Machine-learning estimates, not calculations

Calculations on ScPt (111) on CaCl₂ (110) with ML-r2SCAN+rVV10 (remark: this method failed a lab check: work of separation) yield a separation work of 0.6 J/m^2. With ML-r2SCAN+rVV10, we obtain for an Os (0001) coating on Ti-terminated Ti₂SnC (0001) (211 MAX type) (remark: this method has passed no lab check, and failed one on pairs that react) an ideal work of separation (W_sep) of 5.7 J/m^2. Calculations on LaSb (100) on ScVO₄ (110) with ML-r2SCAN+rVV10 (remark: this method failed a lab check: work of separation) yield a separation work of 0.7 J/m^2. With ML-r2SCAN+rVV10, we obtain for LiTa₃O₈ (110) on TaON (100) a separation work of 0.9 J/m^2.